Learned estimates of DFT results for possibly hypothetical materials.

YLa₂CaAs₄ (space group #11) was studied in ML-r2SCAN+rVV10, from the Fermi surface, where its mean plasma frequency equals 2.56 eV.
Ba7Sr7Al13Si13 (space group R3m) was studied in ML-r²SCAN, where its shear modulus equals 37.5 GPa.